Surrogate-model predictions

At the surrogate HSE06 level, B on Al's site next to Zn on Al's site in α-Al2O3 (R-3c) (remark: shallow levels aren't counted) shows a transition level ε(3-/-) measured from the VBM of 7.67 eV.
At the surrogate HSE06 level, the Ti-W pair (Ti_{Hf}–W_{Hf}) in polar orthorhombic HfO₂ (No. 29) (remark: shallow levels aren't counted) shows a transition level ε(6-/5-) measured from the VBM of 5.78 eV.
At the surrogate HSE06 level, the Te-H pair (Te_{N}–Hᵢ) in wurtzite GaN (No. 186) shows a pair binding energy (> 0 is attractive) for Te_{N}• + Hᵢ• → (Te_{N}-Hᵢ)•• of -0.33 eV.
At the estimated HSE06 level, the W-Fe pair (W_{Sn}–Feᵢ) in rutile SnO₂ (remark: shallow levels aren't counted) shows a transition level ε(3+/4+) measured down from the CBM of 1.61 eV.
At the ML-predicted HSE06 level, Cu on Si's site next to S on O's site in alpha-quartz SiO2 (P3221) shows a pair binding energy (> 0 is attractive) for Cu_{Si}× + S_{O}• → (Cu_{Si}-S_{O})• of 5.29 eV.
At the ML-estimated HSE06 level, interstitial Cr (Crᵢ) diffusion in Si (No. 227) (diamond-cubic, charge state -1) shows a migration barrier of 0.78 eV.
At the ML-predicted HSE06 level, the Mn-N pair (Mn_{Al}–Nᵢ) in w-AlN shows a pair binding energy (> 0 is attractive) for Mn_{Al}× + Nᵢ× → (Mn_{Al}-Nᵢ)× of 1.7 eV.
At the ML-predicted HSE06 level, the Ti-vacancy pair (Ti_{Zn}–V_{Zn}) in cubic ZnSe shows a pair binding energy (> 0 is attractive) for Ti_{Zn}•• + V_{Zn}′ → (Ti_{Zn}-V_{Zn})• of 1.01 eV.
At the estimated HSE06 level, the Si-W pair (Si_{O}–W_{Zr}) in monoclinic ZrO₂ shows a pair binding energy (> 0 is attractive) for Si_{O}× + W_{Zr}•• → (Si_{O}-W_{Zr})•• of 1.55 eV.
At the estimated HSE06 level, the Ga-Fe pair (Ga_{N}–Feᵢ) in beta-Si₃N₄ shows a pair binding energy (> 0 is attractive) for Ga_{N}× + Feᵢ× → (Ga_{N}-Feᵢ)× of 1.34 eV.
At the ML-predicted HSE06 level, the Cu-O pair (Cu_{C}–O_{C}) in 3C-SiC (No. 216) shows a pair binding energy (> 0 is attractive) for Cu_{C}× + O_{C}•• → (Cu_{C}-O_{C})•• of 0.93 eV.
According to ML-estimated HSE06, the Li-K pair (Li_{Ga}–Kᵢ) in β-Ga₂O₃ (No. 12) (remark: shallow levels aren't counted) has a transition level ε(+/2+) measured from the VBM of 0.61 eV.